Estimates, from a fitted model

For each compound: ML-estimated E_g [electron-volts]; ML-estimated enthalpy of formation [eV/atom]; ML-estimated Young's modulus [GPa]; ML-estimated linear thermal expansion coefficient [ppm/K]
InSi0.2Ge0.8Te3: 0.9 -0.26 36 14.0
FH₆O₄P: 7.9 -1.35 21 30.6
Sr₂Mn₀.₉₇Ni₀.₀₃Ge₂S₆O (P-42₁m): 3.1 -1.46 52 10.7
Ga₂Na₄O₇Te₄: 2.3 -1.51 50 18.8
Sb₂S₂.₉₄O₀.₀₆: 1.7 -0.30 39 18.4
Na4SnSe3 (P4/ncc): 2.0 -1.00 32 27.6
BaHgSe₄Si (Ama2): 2.7 -1.06 41 13.8
Cu₀.₀₁Bi₂Te₂.₈₄Se₀.₁₆: 0.22 -0.17 47 15.7
Ba₂NbNdO₈Sr₂: 4.0 -3.26 130 11.0
KMgO₄V: 3.6 -2.66 68 17.0
NaAlSi3Se8: 3.0 -0.78 32 14.1
FeIO4: 2.2 -0.89 75 14.0
SnGe₀.₃Si₀.₇Te₃: 0.49 -0.23 30 15.0
C₀.₆₆Si₀.₃₄O₂: 8.2 -2.01 39 19.0
GaP₀.₀₆As₀.₉₄: 1.5 -0.42 110 6.2
LiS₂Yb: 2.7 -2.03 80 16.8